Surrogate-model predictions (not simulated directly).

At the ML-r2SCAN level, Sc4Ni3Zn [No. 139] shows a reflectance (550 nm) of 34.4 %.
At the ML-r2SCAN+rVV10 level, Y8GeSi3Se4 [No. 166] shows a reflectance (550 nm) of 34.2 %.